Machine-learning estimates, not calculations

ML-estimated r2SCAN+rVV10 run on Fd-3m La2Sn2O7(100) on P4/nmm BiOF(001) finished: work of separation = 0.8 J/m²
ML-estimated r2SCAN+rVV10 run on Pnma CoB(110)/P4/nmm ThOS(001) (remark: this method failed a lab check: work of separation) finished: work of separation = 1.5 J/m²
ML-estimated r2SCAN+rVV10 run on P63/mmc Mg(10-10)/Pmc21 AlInN2(010) [wurtzite (10-10)] (remark: this method failed a lab check: work of separation) finished: work of separation = 2.5 J/m²
ML-estimated r2SCAN+rVV10 run on Ia-3 Lu2O3(110) on R-3 Ba2BiSbO6(11-20) finished: work of separation = 1.2 J/m²